Calculated results with some random noise added

[approximate HSE06] baddeleyite-type HfO2, lanthanum on the hafnium site next to a Li_i interstitial (remark: the host may rearrange around La_Hf(+1)): fixed-charge binding energy (q = +2) = 0.12 eV
[approximate HSE06] α-Al2O3, C on Al's site next to La on Al's site (remark: the host may rearrange around C_Al(-2)): binding energy (positive if they attract) (C_Al(-2) + La_Al(0) → C_Al–La_Al(-2)) = 1.73 eV
[approximate HSE06] monoclinic ZrO2 (P21/c), nearest-neighbor pair of a V_O vacancy and La in place of one Zr atom: pair binding energy (La_Zr(0) + v_O(+2) → La_Zr–v_O(+2)) = 0.46 eV
[approximate HSE06] Hf0.5Zr0.5O2 in hafnia's polar orthorhombic form, with Hf and Zr in alternate (001) planes, Al_Zr-V_O complex: fixed-charge binding energy (q = -1) = 0.31 eV
[approximate HSE06] β-Ga2O3, Ti_Ga-Zn_Ga complex: binding energy for Ti_Ga(+1) + Zn_Ga(0) → Ti_Ga–Zn_Ga(+1) = 0.39 eV
[approximate HSE06] wurtzite GaN (P63mc), Sn occupying one Ga site next to Zn at a site normally held by Ga: equilibrium binding energy at the valence band's top = 0.35 eV
[approximate HSE06] bixbyite In2O3 (Ia-3), substitutional F on the O sublattice paired with Mg substituting for In: binding energy with pair and constituents neutral = 2.15 eV
[approximate HSE06] 4H-SiC (P63mc), P on C's site next to Ti on Si's site: binding energy with the Fermi level at mid-gap = 0.48 eV
[approximate HSE06] zinc-blende GaP (F-43m), N_P-H_i complex: binding energy of the 0 complex = 1.24 eV
[approximate HSE06] β-Si3N4 (P63/m), B on Si's site next to C on N's site: charge-neutral pair binding energy = 0.52 eV
[approximate HSE06] InGaZnO4 (P2/m), Zn_Ga-V_Ga pair, an ordered alloy (remark: the host may rearrange around Zn_Ga–v_Ga(0); the host may rearrange around v_Ga(0); v_Ga can rearrange into a lower defect): binding energy (positive if they attract) (Fermi level at mid-gap) = 0.42 eV
[approximate HSE06] α-quartz SiO2, complex of the K interstitial and the C_O substitutional defect at nearest-neighbour separation (remark: C_O–K_i(+3) may not be converged; the host may rearrange around C_O–K_i(+3)): binding energy of the +3 complex = -0.73 eV